Q: What does ML-r2SCAN meta-GGA give for Ho2Ir3Ga4 [P21/c, No. 14]?
A: The lowest plasma frequency is 2.17 eV.

Task: estimate the ML-r2SCAN meta-GGA result for Fe7Zn4Ti [C2/m, No. 12].
Answer: lowest plasma frequency 3.78 eV

Task: estimate the ML-r2SCAN meta-GGA result for Co2Pd3 [R-3m].
Answer: lowest plasma frequency 4.56 eV

Q: What does ML-r2SCAN meta-GGA give for Ni2Ir [P-3m1, No. 164]?
A: The lowest plasma frequency is 5.70 eV.

Task: estimate the ML-r2SCAN meta-GGA result for Al3Zn [Pmma, No. 51].
Answer: lowest plasma frequency 8.78 eV

Task: estimate the ML-r2SCAN meta-GGA result for YCaRh2 [P4/mmm, No. 123].
Answer: lowest plasma frequency 5.60 eV

Q: What does ML-r2SCAN meta-GGA give for VRu [Cmmm, No. 65]?
A: The lowest plasma frequency is 3.81 eV.

Task: estimate the ML-r2SCAN meta-GGA result for Mg2AlBiTe [P6/mmm, No. 191].
Answer: lowest plasma frequency 1.81 eV

Q: What does ML-r2SCAN meta-GGA give for Ag3ClF5 [C2/m, No. 12]?
A: The lowest plasma frequency is 0.28 eV.

Q: What does ML-r2SCAN meta-GGA give for Sc5Mg4Zr [P4/mmm, No. 123]?
A: The lowest plasma frequency is 1.91 eV.

Task: estimate the ML-r2SCAN meta-GGA result for Ca4Zn2Cu [R-3m, No. 166].
Answer: lowest plasma frequency 3.37 eV

Q: What does ML-r2SCAN meta-GGA give for BaCa3Mg2 [Pm]?
A: The lowest plasma frequency is 2.01 eV.

Q: What does ML-r2SCAN meta-GGA give for Nb2TaSb [P42/mmc, No. 131]?
A: The lowest plasma frequency is 2.37 eV.

Q: What does ML-r2SCAN meta-GGA give for Hf3Ca2RhGa3 [I4mm, No. 107]?
A: The lowest plasma frequency is 1.50 eV.

Q: What does ML-r2SCAN meta-GGA give for ScAlIr4Pt2 [I-42m, No. 121]?
A: The lowest plasma frequency is 2.97 eV.

Q: What does ML-r2SCAN meta-GGA give for CeCu5GePd3 [C2/m]?
A: The lowest plasma frequency is 2.57 eV.

Task: estimate the ML-r2SCAN meta-GGA result for CoZnGa [P4/nmm, No. 129].
Answer: lowest plasma frequency 2.81 eV

Task: estimate the ML-r2SCAN meta-GGA result for NiAs [P63/mmc, No. 194].
Answer: lowest plasma frequency 6.30 eV

Q: What does ML-r2SCAN meta-GGA give for BaNiCoPd [R3m, No. 160]?
A: The lowest plasma frequency is 1.19 eV.

Q: What does ML-r2SCAN meta-GGA give for Ir2Rh4GaPb [P4/mmm, No. 123]?
A: The lowest plasma frequency is 2.98 eV.

Q: What does ML-r2SCAN meta-GGA give for Ti2Fe5SiB2 [P4/mbm, No. 127]?
A: The lowest plasma frequency is 1.63 eV.

Q: What does ML-r2SCAN meta-GGA give for Zn2WRu [P4/mmm]?
A: The lowest plasma frequency is 3.63 eV.

Task: estimate the ML-r2SCAN meta-GGA result for CaLa2HfMg2 [Pnma].
Answer: lowest plasma frequency 1.64 eV

Q: What does ML-r2SCAN meta-GGA give for Ta3Mn [Immm]?
A: The lowest plasma frequency is 4.30 eV.